About these data: all values are estimated by a machine-learned model of the named method and are neither calculated nor measured. Some random noise has been added.

With the ML-r2SCAN+rVV10 functional, the relaxed adhesion energy (work per area to split the interface, minimized over which surface keeps the impurity) for TiN(001) in contact with Ti-terminated Ti$_3$SiC$_2$(0001) across an interface containing 1.2e15 atoms/cm² of Mg (remark: this method has passed no lab check, and failed one on pairs that react) works out to 1.5 J/m².
For the defect in diamond-cubic germanium made by adding interstitial Ni to a vacancy with one S on neighbouring lattice sites, the interstitial trapping energy (energy before capture minus energy after, neutral charge states throughout) at the ML-HSE06 level of theory is about 3.0 eV.
With exchange and correlation described by ML-HSE06, the binding energy (positive if they attract) (between neutral defects) for the W–O complex (W_i–O_Si) in zinc blende Si0.5Ge0.5 (an ordered alloy) is 2.4 eV.
In this work, the separation energy per unit area (after relaxation, impurity kept on the side that minimizes the energy) for an overlayer of Cu(111) on MoO$_2$(010) with 0.42 ML of B at the buried interface (remark: not checked against measurements) at the ML-r²SCAN level is 1.3 J/m².
Going by ML-HSE06, the defect-pair binding energy for the S adatom with the C_Mo substitutional defect as its nearest neighbour in MoTe$_2$ monolayer (remark: all defects neutral) should be 1.5 eV.
If you need the binding energy Eb for neutral defects (isolated defects minus complex) for Se on Si's site next to interstitial Mn in zinc-blende SiGe (F-43m, an ordered alloy), ML-HSE06 gives 0.4 eV.
In ML-HSE06, the binding energy (positive if they attract) (between neutral defects) associated with the Pd_Si–Pt_Si center in diamond cubic Si (Fd-3m, No. 227) is 0.5 eV.
For a complex of a substitutional F impurity at the Se site and S at an interstitial site in 2H-WSe₂, the binding energy for neutral defects (positive = bound) expected from ML-HSE06 is 2.6 eV.
The entry for Si on O's site next to interstitial H in Cu2O (Pn-3m) records the ML-HSE06 Eb for neutral pair from neutral constituents (positive means attraction) as about 1.33 eV.
For the Al(001)-on-MgO(001) interface carrying a sheet density of 5.1e14 Si atoms per cm² (remark: this method failed a lab check: a work of adhesion's change between two substrates), the ML-r2SCAN+rVV10 work of adhesion (energy per area to part the interface into relaxed surfaces, leaving the impurity where the energy is lower) is 0.4 J/m².
For the Os(0001)/RuSi(110) boundary decorated with 4.8 atoms of B per square nanometre (remark: this method has passed no lab check, and failed one on pairs that react), the ML-r2SCAN+rVV10 relaxed interfacial work of separation is 4.19 J/m².
Within ML-HSE06, the pairing energy (neutral pair from neutral constituents, energy released on pairing) for Sb on Te's site next to interstitial Fe in zinc-blende CdTe (F-43m) comes to about 1.7 eV.
Entry for a single N interstitial attached to the vacancy-dopant cluster Ga3V in silicon-I (remark: all defects neutral): ML-HSE06 stepwise interstitial binding energy = 3.8 eV.
In this work, the neutral binding energy (referenced to the two isolated neutral defects, positive if pairing is favoured) for the 1NN complex of the Cl adatom with an adsorbed N atom in MoSe$_2$ monolayer at the ML-HSE06 level is 0.22 eV.
The short answer is that the ML-HSE06 binding energy of the complex (positive means attraction) for neutral pair from neutral constituents for Re on Ge's site next to interstitial Ta in diamond-cubic Ge (Fd-3m) is 2.45 eV.
The value we adopt for the ML-HSE06 total complex binding energy (summed formation energies of the neutral constituents minus that of the neutral cluster) of the ZnAsV complex in diamond cubic Si (Fd-3m) is 3.87 eV.
